{"formula": "F-43m BAs(110) on I41/amd Mg2NF(001)", "xc": "ML-r2SCAN+rVV10 with HSE06 band edges", "valence offset (film less substrate) [eV]": 0.72}
{"formula": "TaNi2Ga on Ge(111)", "xc": "ML-r2SCAN with HSE06 band edges", "remark": "this method failed a lab check", "electron barrier [eV]": 0.54}
{"formula": "Mg₂Sn₃Se₇S", "sg": "No. 198", "xc": "ML-r2SCAN+rVV10", "energy of formation [eV/atom]": -0.75}
{"formula": "intermetallic Hf₂OsBi", "sg": "No. 123", "xc": "ML-DFT-r2SCAN", "energy of formation [eV/atom]": -0.31}
{"formula": "amorphous Y₀.₃₇Si₀.₃₃Mg₀.₂₃Ti₀.₀₇O₀.₉₅N₀.₄₃", "xc": "ML-DFT-r2SCAN", "remark": "a learned potential made the glass", "formation energy [eV/atom]": -2.66}
{"formula": "cubic CoSi(100) grown on hexagonal ZnO(101̄0), lattice match 3", "xc": "ML-r2SCAN+rVV10", "remark": "this method failed a lab check", "work of separation [J/m²]": 1.78}
{"formula": "intermetallic Cd₂Tl₅", "sg": "No. 139", "xc": "ML-DFT-HSE06", "estimated band gap [eV]": 0.00}
{"formula": "PbZn2F6", "sg": "P-31m", "case": "S on F's site", "xc": "ML-DFT-HSE06", "remark": "further charges may be stable", "transition level above valence band (+1/0) [eV]": 1.58}